ML estimates for known or invented materials (not calculations):

According to ML-DFT (r2SCAN), GaHf3N5 (C2/m) has a predicted E_g (direct) of 1.47 eV.

According to ML-hybrid DFT (HSE06), SrGa2O4 (C2) has a predicted E_g (direct) of 4.76 eV.

At the ML-hybrid DFT (HSE06) level, C13H10NO2V (C2) shows a predicted E_g (direct) of 3.63 eV.

At the ML-r²SCAN+U+rVV10 level, Ti2AgCl5 (Amm2) shows a predicted E_g (direct) of 1.24 eV.

At the ML-DFT (r2SCAN) level, Ge5Se6S4 (I-4) shows a predicted E_g (direct) of 2.14 eV.

According to ML-hybrid DFT (HSE06), Sr4MnF10 (I4/m) has a predicted E_g (direct) of 6.85 eV.

According to ML-DFT (r2SCAN), Ba2SnUO6 (C2/m) has a predicted E_g (direct) of 1.15 eV.

According to ML-hybrid DFT (HSE06), CuZnSc2CoO6 (P2/m) has a predicted E_g (direct) of 3.12 eV.

At the ML-DFT (r2SCAN) level, MgZn2SiAsN5 (P21) shows a predicted E_g (direct) of 3.04 eV.

According to ML-hybrid DFT (HSE06), AcAlO3 (Pnma) has a predicted E_g (direct) of 6.05 eV.

According to ML-r²SCAN+rVV10, CeSbI4 (P63/mmc) has a predicted E_g (direct) of 1.03 eV.

At the ML-r²SCAN+U level, Ti2Rh4W3O18 (P21/c) shows a predicted E_g (direct) of 0.58 eV.

At the ML-DFT (r2SCAN) level, Mg3CeTh2N6 (C2/m) shows a predicted E_g (direct) of 1.66 eV.

According to ML-r²SCAN+rVV10, KMo2O6F (C2) has a predicted E_g (direct) of 3.31 eV.

According to ML-r²SCAN+rVV10, Sn4H6N11NaO2 (C2/c) has a predicted E_g (direct) of 2.28 eV.

At the ML-hybrid DFT (HSE06) level, RbCaPaO4 (I4mm) shows a predicted E_g (direct) of 5.27 eV.